# Learned estimates of DFT results for known or invented materials

| formula | theory | remark | mass density ρ<sub>m</sub> [g/cm3] |
|---|---|---|---|
| In<sub>0.6</sub>Ga<sub>0.28</sub>Sn<sub>0.12</sub>O<sub>x</sub> glass | ML-r²SCAN+rVV10 | a learned potential made the glass | 6.46 |